SrIrO2 (Fd-3m), (100) surface by ML-r2SCAN meta-GGA => work function 2.97 eV